Machine-learning estimates, not calculations

monoclinic HfO2, substitutional Ti on the Hf sublattice beside Fe substituting for Hf
functional: ML-estimated HSE06
energy released by the reaction Fe_Hf(-2) + Ti_Hf(0) → Fe_Hf–Ti_Hf(-2): 0.21 eV

4H-SiC, Be on Si's site next to Zn on C's site
functional: ML-predicted HSE06
binding energy (positive if they attract) (Fermi level at mid-gap): 1.36 eV